# Predictions of a model fitted to DFT (not first-principles results)

Crystal; Symmetry; Method; Result
CoMnAl2O6; P21/c; ML-r2SCAN+U and HSE06; double refraction 0.115
orthorhombic Ag2SnO2Se; No. 36; ML-r2SCAN+rVV10; E-modulus 34.7 GPa